Estimated by a model fitted to DFT

compound, theory, remark, result
Ag2F (01-11) (P-3m1) on SiO2 (100) (I-42d), surrogate r2SCAN+rVV10, this method failed a lab check: work of separation, separation work 1.59 J m⁻²
V3Sb (100) (Pm-3n) on Pd (111) (Fm-3m), surrogate r2SCAN+rVV10, -, separation work 4.22 J m⁻²
ScSb (100) (Fm-3m) on Ag2ZnSnS4 (110) (I-42m), surrogate r2SCAN+rVV10, this method failed a lab check: work of separation, separation work 0.73 J m⁻²
film of Ni (111) on MgAl2O4 (001), surrogate r2SCAN+rVV10, this method failed a lab check: a work of adhesion's change between two substrates, ideal work of separation (W_sep) 1.12 J m⁻²
NiAl (110) (Pm-3m) on BaWO4 (001) (I41/a), surrogate r2SCAN+rVV10, this method failed a lab check: work of separation, separation work 0.64 J m⁻²
C2/m TaTe2(20-1) on P63/mmc Ti2AlC(0001), surrogate r2SCAN+rVV10, -, separation work 2.27 J m⁻²
PtTe2 (0001) (P-3m1) on NiSi (001) (Pnma), surrogate r2SCAN+rVV10, -, separation work 1.08 J m⁻²
R-3m PtCoO2(01-12) on P4/mbm V3B2(110), surrogate r2SCAN+rVV10, -, separation work 4.64 J m⁻²
FePd (101) (P4/mmm) on Pr2O2Te (103) (I4/mmm), surrogate r2SCAN+rVV10, this method failed a lab check: work of separation, separation work 1.48 J m⁻²
W (110) (Pm-3n) on GaSb (110) (F-43m), surrogate r2SCAN+rVV10, this method failed a lab check: work of separation, separation work 2.63 J m⁻²
Ag2O3 (010) (Fdd2) on GeSe (001) (Pnma), surrogate r2SCAN+rVV10, -, separation work 2.89 J m⁻²
film of Sr (111) on La2SiO5 (100), surrogate r2SCAN+rVV10, this method failed a lab check: a work of adhesion's change between two substrates, ideal work of separation (W_sep) 0.76 J m⁻²
SrPd5 (11-21) (P6/mmm) on Te3SeO8 (001) (P-1), surrogate r2SCAN+rVV10, this method failed a lab check: work of separation, separation work 0.88 J m⁻²
SrTl (111) (Pm-3m) on SiO2 (101) (P41212), surrogate r2SCAN+rVV10, this method failed a lab check: work of separation, separation work 2.41 J m⁻²
K3P (10-10) (P63/mmc) on WS2 (0001) (P63/mmc), surrogate r2SCAN+rVV10, -, separation work 0.44 J m⁻²
I4/mcm Cr5B3(112) on Cmcm ScGe(001), surrogate r2SCAN+rVV10, -, separation work 3.22 J m⁻²
F-43m ScNiSb(110) on I4/mmm Pr2O2Te(103), surrogate r2SCAN+rVV10, -, separation work 1.23 J m⁻²
MgPd (110) (Pm-3m) on Cu2CdSiTe4 (001) (I-42m), surrogate r2SCAN+rVV10, this method failed a lab check: work of separation, separation work 1.1 J m⁻²
P63/mmc Hf2S(0001) on F-43m ZnTe(111)A, surrogate r2SCAN+rVV10, this method failed a lab check: work of separation, separation work 1.99 J m⁻²
As2Te3 (100) (C2/m) on AuBr (001) (P42/ncm), surrogate r2SCAN+rVV10, -, separation work 0.18 J m⁻²
CuI (110) (F-43m) on RbLuSe2 (10-14) (R-3m), surrogate r2SCAN+rVV10, -, separation work 0.38 J m⁻²
TaMoN (001) (P4/nmm) on Fe3O4 (100) (Fd-3m), surrogate r2SCAN+rVV10, -, separation work 2.42 J m⁻²
TmAu (111) (Pm-3m) on Bi2Te3 (0001) (R-3m), surrogate r2SCAN+rVV10, this method failed a lab check: work of separation, separation work 1.85 J m⁻²
film of AgMg (110) on Na2O (110), surrogate r2SCAN+rVV10, this method failed a lab check: a work of adhesion's change between two substrates, ideal work of separation (W_sep) 1.14 J m⁻²